Estimates for ideal, clean interfaces

Compound	Method	Remark	Result
LaZn5(0001)/ThIr5(0001)	ML-predicted r2SCAN+rVV10	-	ideal work of separation (W_sep) 5.1 J/m²
NbPd3(101)/Ar(100)	ML-predicted r2SCAN+rVV10	this method failed a lab check: work of separation	ideal work of separation (W_sep) 0.3 J/m²
Ni2Si(100)/CuBSe2(110)	ML-predicted r2SCAN+rVV10	this method failed a lab check: work of separation	ideal work of separation (W_sep) 1.5 J/m²
MnPd(110)/Y4C5(100)	ML-predicted r2SCAN+rVV10	-	ideal work of separation (W_sep) 1.8 J/m²
HfSi(001)/hexagonal YSi2(10-11)	ML-predicted r2SCAN+rVV10	-	ideal work of separation (W_sep) 2 J/m²
HfMo2(111)/Sc2Si2O7(110)	ML-predicted r2SCAN+rVV10	this method failed a lab check: work of separation	ideal work of separation (W_sep) 1.8 J/m²
SnWO4(010)/Rb2Se(111)	ML-predicted r2SCAN+rVV10	-	ideal work of separation (W_sep) 0.7 J/m²
SrAgP(0001)/ε-GaSe(0001)	ML-predicted r2SCAN+rVV10	-	ideal work of separation (W_sep) 0.6 J/m²
Nb3Se4(10-10)/TiW(100) [bcc (100)]	ML-predicted r2SCAN+rVV10	-	ideal work of separation (W_sep) 2.2 J/m²
Mo(100)/PbSe(100)	ML-predicted r2SCAN+rVV10	this method failed a lab check: work of separation	ideal work of separation (W_sep) 2.6 J/m²
ThTe(110)/Th3Sb4(110)	ML-predicted r2SCAN+rVV10	this method failed a lab check: work of separation	ideal work of separation (W_sep) 1.4 J/m²
CaMg2N2(0001)/SrBr2(100)	ML-predicted r2SCAN+rVV10	-	ideal work of separation (W_sep) 0.5 J/m²
La(111) on B-ended NbB2(0001) (aluminium diboride structure)	ML-predicted r2SCAN+rVV10	this method has passed no lab check, and failed one on pairs that react	separation work 4 J/m²
YbHg(111)/YZn(111)	ML-predicted r2SCAN+rVV10	-	ideal work of separation (W_sep) 2.6 J/m²
Pm-3m Sc3InN(100) on Pmmn Ag3Sn(001)	ML-predicted r2SCAN+rVV10	-	ideal work of separation (W_sep) 2.1 J/m²
Na(110) on LiGaO2(010) (β-NaFeO2 structure)	ML-predicted r2SCAN+rVV10	this method failed a lab check: a work of adhesion's change between two substrates	separation work 0.9 J/m²